ML-r2SCAN+rVV10 gives bilayer InI3 (remark: this method failed a lab check) a reversible work of separation per unit interface area of 0.185 J/m².